Estimates for ideal, clean interfaces

cubic InP(100) covered by fcc Ni(111) by ML-r2SCAN+rVV10 (remark: this method failed a lab check: work of separation) -> work of separation per unit area 2.59 J/m^2
orthorhombic BaTiO3(010) covered by L10 NbIr(110) by ML-r2SCAN+rVV10 (remark: this method failed a lab check: work of separation) -> work of separation per unit area 1.87 J/m^2
hexagonal YCu5(0001) covered by cubic DyH2(111) by ML-r2SCAN+rVV10 -> work of separation per unit area 2.07 J/m^2
perovskite GdScO3(110) covered by cubic GaP(110) by ML-r2SCAN+rVV10 -> work of separation per unit area 0.99 J/m^2
Au(001) on O-terminated delafossite-type PdCoO2(0001) by ML-r2SCAN+rVV10 (remark: this method has passed no lab check, and failed one on pairs that react) -> interface separation energy 1.95 J/m^2
Pm-3m Sc3InN(110) on Fm-3m TiC(100) by ML-r2SCAN+rVV10 -> work of separation per unit area 1.89 J/m^2
tetragonal PbTiO3(100) covered by hexagonal WSe2(0001) by ML-r2SCAN+rVV10 -> work of separation per unit area 0.45 J/m^2
Immm Li2PdO2(011) on Fd-3m Ge(111) by ML-r2SCAN+rVV10 -> work of separation per unit area 0.58 J/m^2
rhombohedral LiPb(01-12) covered by rhombohedral Ni3S2(10-11) by ML-r2SCAN+rVV10 -> work of separation per unit area 1 J/m^2
L12 NbRh3(100) covered by α-Ti3AlC2(0001) by ML-r2SCAN+rVV10 -> work of separation per unit area 5.59 J/m^2
trigonal Ag2BaS2(10-11) covered by bcc V(100) by ML-r2SCAN+rVV10 (remark: this method failed a lab check: work of separation) -> work of separation per unit area 2.15 J/m^2
hexagonal TlInS2(10-12) covered by CsCl-type YbIn(110) by ML-r2SCAN+rVV10 (remark: this method failed a lab check: work of separation) -> work of separation per unit area 1.33 J/m^2